{"compound": "Cu3Ru on amorphous ZrO2 with 7 O/nm² between them", "method": "ML-r2SCAN meta-GGA", "remark": "a learned potential made the glass", "unrelaxed work of separation [J/m²]": 2.69}